Estimates for ideal, clean interfaces

formula & functional & work of interfacial separation [J m-2] \\
\hline
SrCaSi(100) (Pnma)/Al$_{2}$O$_{3}$(01$\bar{1}$2) (R$\bar{3}$c) stack & estimated r2SCAN+rVV10 & 1.1 \\